According to ML-r2SCAN+rVV10, MgZnSe2 (Pnma) has a hole mass of 0.98 m_e. At the ML-r2SCAN+rVV10 level, CsK2InBr6 (P212121) shows a hole mass of 9.6 m_e.